# Learned estimates of DFT results

compound	symmetry	functional	E [GPa]
Sr2Ga4Sb3Pd11	Pnma, No. 62	ML-r2SCAN meta-GGA	98
HCr2W2O3F9	R32	ML-r²SCAN+U	80